K2CdCl3F (Immm) / ML-r²SCAN+rVV10 / valence-band hole effective mass 1.8 m₀
amorphous aluminum silicon titanium oxide (Al0.81Si0.15Ti0.04O1.595) / ML-r²SCAN (remark: a learned potential made the glass) / form. energy -3.1 eV/atom
Na2BeSnO4 (I-4) / ML-r²SCAN / high-frequency dielectric constant ε∞ (r2SCAN) 3.0
CsKEu2Bi2 (P4mm) / ML-r²SCAN+rVV10 / predicted VBM–CBM gap 0.2 eV
Ir17Ge9 (Cm) / ML-r²SCAN / formation enthalpy -0.1 eV/atom
platinum (Fm-3m), dilute Si impurity / ML-r²SCAN / E_sol relative to the pure solute element -1.4 eV
BiLaSe3 (P2_1/m), (11-1) face, from the bulk band edges / ML-HSE / ionization potential (IP) 5.7 eV
a-SiAlON (37.4 at.% Si, 2.4 at.% Al, 24.1 at.% O and 36.1 at.% N) / ML-r²SCAN+rVV10 (remark: a learned potential made the glass) / energy of formation from the elements -1.7 eV/atom